Surrogate-model predictions for materials that may not exist (not calculations):

Crystal, Symmetry, System, Theory, c-axis lattice thermal conductivity [W m-1 K-1]
MgAuF5, P-1, at 300 K, ML-r²SCAN, 5
Sr6As3N, R-3, at 300 K, ML-r2SCAN+rVV10, 1.7
magnesium zirconate, "R3c, #161", at a temperature of 300 K, ML-r²SCAN, 11
Zn2(TiO3)F2, "Pnma, #62", at a temperature of 300 K, ML-r²SCAN, 2.6
lithium metaborate dihydrate, "Pbca, #61", at a temperature of 300 K, ML-r²SCAN, 2.9
Ba8Ti6O19(O2), "P4/nmm, #129", at a temperature of 300 K, ML-r2SCAN+U, 2.1
Li3P11, "R3, #146", at a temperature of 300 K, ML-r2SCAN+rVV10, 0.8
molybdenum trisulphide, "P212121, #19", at a temperature of 300 K, ML-r²SCAN, 1.6
MnSnS4, "P2/m, #10", at a temperature of 300 K, ML-r2SCAN+rVV10, 2.1
UGeNb2O10, "Fddd, #70", at a temperature of 300 K, ML-r²SCAN, 2.2
SnOS, "R-3m, #166", at a temperature of 300 K, ML-r²SCAN, 4
Ca2CoTaO6, "P21/c, #14", at a temperature of 300 K, ML-r2SCAN+U, 8
BeAs2, "P21/c, #14", at a temperature of 300 K, ML-r²SCAN, 47
SmScSeS2, "Pna21, #33", at a temperature of 300 K, ML-r2SCAN+rVV10, 1.9
CuYS4, "P2/m, #10", at a temperature of 300 K, ML-r²SCAN, 1.8
Ca2SnS4, "Cmmm, #65", at a temperature of 300 K, ML-r²SCAN, 9
Cs2PaOBr5, I4mm, at 300 K, ML-r²SCAN, 0.33
HoMoSe4Cl, "P63, #173", at a temperature of 300 K, ML-r²SCAN, 1.1
Sr3ScMn3Nb2CrO15, R3, at 300 K, ML-r2SCAN+U, 2.9
RhTaS4, I41md, at 300 K, ML-r²SCAN, 8
BaV(BO3)2, P-1, at 300 K, ML-r2SCAN+U, 2.1
Tl6SeO12, R-3, at 300 K, ML-r²SCAN, 2.6
Sm3CuAlO7, "P63, #173", at a temperature of 300 K, ML-r²SCAN, 3.0
strontium nitride chloride, "R-3m, #166", at a temperature of 300 K, ML-r²SCAN, 2.6
Ba3TaP3O, Pnma, at 300 K, ML-r2SCAN+rVV10, 2.1
FeAuO3, P21/m, at 300 K, ML-r2SCAN+U, 14
BaZnAsO, P-3m1, at 300 K, ML-r²SCAN, 4
Ni2Gd(CO3)2F3, P-1, at 300 K, ML-r²SCAN, 2.4
Sn2N2S, "P63/mmc, #194", at a temperature of 300 K, ML-r²SCAN, 15
Gd2Si2O7, P-1, at 300 K, ML-r²SCAN, 1.7
SrCa2As2, P-3m1, at 300 K, ML-r2SCAN+rVV10, 4
hafnium(IV) fluoride, "P21/c, #14", at a temperature of 300 K, ML-r²SCAN, 4